Properties predicted by machine learning for real and hypothetical materials:

Zr3Pd4Sb4 in I-42m / ML-r2SCAN (remark: without LO-TO splitting) / highest Γ-point phonon frequency 215 1/cm
Pr2Ti7B3 in P6/mmm / ML-r2SCAN / incompressibility 105 GPa
Ti4Cd2N(110) surface in Fd-3m / ML-r2SCAN+rVV10 / surface energy 1.7 J/m^2
Fm-3m ThO2(111) on P3221 SiO2(10-10) / ML-r2SCAN+rVV10 (remark: this method failed a lab check) / ideal work of separation 2.9 J/m^2
Mg4AlSb3 in P-6m2 / ML-r2SCAN / incompressibility 47 GPa
Ti10Fe3SnGe2(110) surface in P-43m / ML-r2SCAN / surface energy 1.9 J/m^2
LaCo5Si3 in Cmcm / ML-r2SCAN / Drude plasma frequency 2.3 eV
amorphous Te39Ge34As19Sb8 / ML-r2SCAN+rVV10 (remark: a learned potential made the glass) / energy of formation ΔE_f 0.1 eV atom⁻¹
Zr2Nb4Cr12Ga9C9 in C2/m / ML-PBEsol / elastic shear modulus 118 GPa
Ca3HfH4Se2F2 in Pnma / ML-HSE06 / electronic dielectric constant 4.8
KRbPdCl4 in Pmmm / ML-r2SCAN+rVV10 / effective hole mass 5 m_e
Sr2PbS3 in Immm / ML-r2SCAN+rVV10 / estimated energy band gap 2.5 eV
amorphous SiO2/HfO2 stack with an oxide layer whose cations are 50% actinium and 50% ytterbium / ML-r2SCAN (remark: a learned potential made the glass; this method failed a lab check; the HfO2 is largely crystalline) / threshold-voltage change (ΔV_TH) -0.47 V
Ag7Au8CrAl16S32 in Cm / ML-r2SCANh / ΔE_f -0.9 eV atom⁻¹
fcc Au(100) covered by CaCu5-type YCo5(11-21) / ML-r2SCAN+rVV10 (remark: this method failed a lab check) / ideal work of separation 3.5 J/m^2
Hf/4H-SiC(000-1) / ML-r2SCAN / interfacial energy σ -0.5 J/m^2
orthorhombic Ag2SiO3(001) covered by marcasite-type CuSe2(010) / ML-r2SCAN+rVV10 (remark: this method failed a lab check) / ideal work of separation 0.9 J/m^2
tetragonal CuGaSe2(110) covered by orthorhombic YAlO3(100) / ML-r2SCAN+rVV10 with HSE06 band edges / barrier height for holes going from the film to the substrate -3.4 eV
monolayer ZrNCl on NiTe2 / ML-r2SCAN+rVV10 / work of separation without relaxation 0.2 J/m^2
YZnF5 in C2/c / ML-r2SCAN / effective hole mass 2.7 m_e
Sr2Mn3O8(131) surface in C2/m, from the bulk band edges / ML-HSE06 / ionisation energy 6.6 eV
junction between PbZr0.25Ti0.75O3 and NaTa0.5Sb0.5O3 on a (001) GdScO3 substrate / an ML model of a dielectric-dependent hybrid + spin-orbit coupling (remark: this method failed a lab check) / barrier height for electrons going from the first layer to the second layer 0.9 eV
Y2Sc2Nb15 in R-3m, Nb/Sc site exchange, charge: 0 / ML-r2SCAN / antisite pair formation energy (nearby sites) 0.1 eV
Cu2ZnSiOS3 in Cm, Cu vacancy / ML-HSE06 (remark: further charges may be stable) / transition level ε(0/−) measured from the VBM 0.1 eV